Estimates only: a machine-learned model predicted what each named method would give, and no value below is a calculation or measurement. Some random noise has been added.

Density functional theory with surrogate r2SCAN+rVV10 puts the relaxed separation work (lower of the values for leaving the impurity on the film or on the substrate) for an overlayer of Pt(001) on wolframite-type InTaO4(010) with B at 1/2 monolayer coverage at the buried interface (remark: this method failed a lab check: a work of adhesion's change between two substrates) at 2.1 J/m².
We report the surrogate r2SCAN+rVV10 work of separation after relaxation for an overlayer of La(111) on Ti2N(101) (anti-rutile structure) with 4.4 B atoms per square nanometre at the buried interface (remark: this method has passed no lab check, and failed one on pairs that react) as 2.7 J/m².
The value we adopt for the surrogate r2SCAN+rVV10 separation energy per unit area (after relaxation, impurity kept on the side that minimizes the energy) of Cu(111) deposited over N at a dose of 1.0e15 cm^-2 on MoB2(10-14) (rhombohedral MoB2 structure) (remark: this method has passed no lab check, and failed one on pairs that react) is 2.52 J/m2.
We consider the Y(0001)/Ta-ended CuAl2-type Ta2B(001) boundary decorated with an amount of H equivalent to 1.42 ML (remark: this method has passed no lab check, and failed one on pairs that react), for which the surrogate r2SCAN+rVV10 relaxed adhesion energy (work per area to split the interface, minimized over which surface keeps the impurity) is 2.2 J/m2.
Going by surrogate r2SCAN, the work of adhesion (energy per area to part the interface into relaxed surfaces, leaving the impurity where the energy is lower) for an interface holding 1 ML of F between Mg(0001) and Ti-ended Ti2GaC(0001) (211 MAX structure) (remark: not checked against measurements) should be 0.1 J/m².
The predicted work of adhesion (energy per area to part the interface into relaxed surfaces, leaving the impurity where the energy is lower) for an interface holding S impurities at 1.1e15 cm⁻² between Ru(0001) and rhombohedral perovskite-type LaAlO3(10-10) (remark: this method failed a lab check: a work of adhesion's change between two substrates), using surrogate r2SCAN+rVV10, is 0.7 J/m2.
The surrogate r2SCAN functional places the work of separation after relaxation for an overlayer of Na(110) on TaN(001) (rock salt structure) with Cl at an areal density of 1.7 nm^-2 at the buried interface (remark: not checked against measurements) at 0.3 J/m².
Checked the surrogate r2SCAN interfacial work of separation for γ-LiAlO2-type LiAlO2(100) covered first with C at a dose of 4.2e14 cm^-2 and then with CoAl(110) (remark: not checked against measurements) and got 0.33 J/m².
We report the surrogate r2SCAN interfacial work of separation for W(110) on B-type pentoxide-type Nb2O5(110) with S at 4.8 atoms per nm² trapped beneath the film (remark: not checked against measurements) as 0.2 J/m2.
Density functional theory with surrogate r2SCAN puts the work of separation (relaxed, with the impurity staying on whichever surface gives the lower energy) for the Ag(111)/WB(112) (α-MoB structure) junction incorporating Cl impurities at 2.6e14 cm⁻² (remark: not checked against measurements) at 0.96 J/m².
For Cu(111) in contact with MoB2(10-14) (rhombohedral MoB2 structure) across an interface containing Mg at a coverage of 1/4 ML (remark: this method has passed no lab check, and failed one on pairs that react), the surrogate r2SCAN+rVV10 film-substrate work of separation (including relaxation, with the impurity remaining on the surface where it is more stable) is about 2.1 J/m2.
Going by surrogate r2SCAN, the separation energy per unit area (after relaxation, impurity kept on the side that minimizes the energy) for Rh(001) deposited over 12.4 atoms of N per square nanometre on bixbyite-type In2O3(110) (remark: not checked against measurements) should be 0.02 J/m2.
With surrogate r2SCAN, the relaxed work of adhesion for CuAu(101)/Ti-ended aluminium diboride-type TiB2(0001) with Mg impurities at 4.2e14 cm⁻² between film and substrate (remark: not checked against measurements) is 3.1 J/m².
Density functional theory with surrogate r2SCAN puts the relaxed interfacial work of separation for the Ag(111)/W-ended WC(0001) (tungsten carbide structure) stack with 13.7 Cl atoms per square nanometre between the layers (remark: not checked against measurements) at 1.1 J/m².
According to surrogate r2SCAN, the impurity-modified work of separation for the Rh(111)-on-VN(001) (rock salt structure) interface carrying 3.3 atoms/nm² of H (remark: not checked against measurements) equals 1.6 J/m2.
The value we adopt for the surrogate r2SCAN+rVV10 relaxed adhesion energy (work per area to split the interface, minimized over which surface keeps the impurity) of a layer of Cr(110) on a substrate of Ta2C(0001) (anti-CdI2 structure) with B impurities at 9.8e14 cm⁻² sandwiched between them (remark: this method has passed no lab check, and failed one on pairs that react) is about 5.53 J/m².
For Nb(110) on baddeleyite-type HfO2(-111) with an amount of N equivalent to 1/4 ML trapped beneath the film (remark: not checked against measurements), we find the surrogate r2SCAN interfacial work of separation (both surfaces relaxed, impurity retained by the one that binds it more strongly) to be about 1.6 J/m2.
The value we adopt for the surrogate r2SCAN+rVV10 relaxed separation work of an interface holding Cr at a dose of 5.9e14 cm^-2 between NiAl(110) and anti-CdI2-type Ta2C(01-12) (remark: this method has passed no lab check, and failed one on pairs that react) is 3.88 J/m².
